Zn7CaO8 (P6_3mc) / ML-HSEsol / enthalpy of formation -1.75 eV per atom
Sc5C2 (C2/c), (5 1 0) slab / ML-r²SCAN+rVV10 / work function 3.35 eV
SrIn2Se4 (Fddd), I on Se's site / ML-r²SCAN+rVV10 with HSE06 band edges (remark: further charges may be stable) / charge-state transition level (0/−) referenced to the VBM 2.35 eV
crystalline MoTiC2 on top of amorphous SiO2 / ML-r2SCAN (remark: a learned potential made the glass) / unrelaxed W_sep 0.59 J m⁻²